Surrogate-model predictions for materials that may not exist (not first-principles results)

ML-hybrid DFT (HSE06) run on Au1 S3 Sb1 in P2_1/c, no. 14, vacancy on the S sublattice (remark: further charges may be stable) finished: transition level above valence band (0/-1) = 1.30 eV
ML-r²SCAN+rVV10 run on melt-quenched amorphous aluminum barium hafnium oxide (Al0.58Ba0.3Hf0.12O1.41) (remark: a learned potential made the glass) finished: formation energy = -3.32 eV/atom
ML-DFT (r2SCAN) run on Al1 La3 O7 Zn1 in P6_3, no. 173 (remark: without LO-TO splitting) finished: highest zone-center phonon = 784 cm-1
ML-DFT (r2SCAN) run on Hf2 Mo6 Rh12 Y1 Zr3 in P4/mmm, no. 123 finished: shear modulus = 89 GPa
ML-DFT (r2SCAN) run on In4 Mg1 P4 Se1 in R3m, no. 160 finished: electronic permittivity by r2SCAN = 8.2
ML-r²SCAN+rVV10 run on amorphous Si80La15Zr5 oxynitride with 38% N (remark: a learned potential made the glass) finished: density = 3.53 g/cm³
ML-r²SCAN+rVV10 run on Ge1 Ti2 Y1 in Cmcm, no. 63, (021) surface finished: work function = 3.45 eV
ML-r²SCAN with HSE06 band edges run on O4 Si1 Ti1 in F-43m, no. 216, Lu substitutional on Ti, at the defect's most favorable μ limit (remark: further charges may be stable) finished: formation energy with Fermi level in mid gap = 1.37 eV